Estimated by a model fitted to DFT

Task: estimate the ML-HSE06 result for a complex of an interstitial Cr atom and the Cu_i defect at nearest-neighbour separation in ferroelectric orthorhombic HfO2 (remark: shallow levels aren't counted).
Answer: -1/-2 thermodynamic level (from VBM) 5.17 eV

Q: What does ML-predicted HSE06 give for the first-neighbour pair formed by an interstitial H atom and one B atom in place of a host Al atom in corundum (Al2O3)?
A: The energy released by the reaction B_Al(0) + H_i(-1) → B_Al–H_i(-1) is 1.48 eV.

Q: What does ML-predicted HSE06 give for the nearest-neighbour pair of Ti occupying one Mg site and substitutional Cu on the Mg site in MgO (space group Fm-3m)?
A: The neutral-state association energy is 1.95 eV.

Task: estimate the ML-predicted HSE06 result for Au on Ge's site next to interstitial O in zinc-blende SiGe (space group F-43m) (an ordered alloy) (remark: shallow levels aren't counted).
Answer: position of the +1/0 level above the VBM 0.04 eV

Task: estimate the ML-HSE06 result for a complex of a Cu atom occupying a Si site and an O atom at an interstitial site in alpha-quartz SiO2.
Answer: binding energy in the neutral charge state 2.34 eV

Q: What does ML-HSE06 give for the V_O defect next to In at a site normally held by Ce in cubic CeO2?
A: The energy lowering upon pairing, In_Ce(0) + v_O(+2) → In_Ce–v_O(+2) is 0.66 eV.

Task: estimate the ML-HSE06 result for Sn on Mo's site next to Y on Mo's site in bulk 2H-MoS2.
Answer: binding energy (positive if they attract) (Sn_Mo(-1) + Y_Mo(-1) → Sn_Mo–Y_Mo(-2)) -0.06 eV

Q: What does ML-r2SCAN give for mobile interstitial Sn [+4] in YOF (space group R-3m) (rhombohedral)?
A: The kinetic barrier to long-range diffusion is 2.66 eV.

Q: What does surrogate HSE06 give for substitutional W on the Si sublattice diffusing with a Si vacancy carrying total charge +1 in Si (space group Fd-3m) (diamond-cubic)?
A: The migration barrier is 2.13 eV.

Task: estimate the surrogate HSE06 result for a nearest-neighbor pair of interstitial O and a Co interstitial in monoclinic ZrO2 (space group P21/c) (remark: shallow levels aren't counted).
Answer: transition level above valence band (-2/-3) 5.1 eV

Q: What does ML-HSE06 give for C at an O site paired with a Cl_i interstitial in bixbyite In2O3 (space group Ia-3)?
A: The complex binding energy, C_O(+5) + Cl_i(+1) → C_O–Cl_i(+6) is -1.34 eV.

Q: What does surrogate HSE06 give for a nearest-neighbor pair of substitutional Na on the B sublattice and Be on the B site in cubic BN?
A: The binding energy evaluated at the valence band's top is 1.36 eV.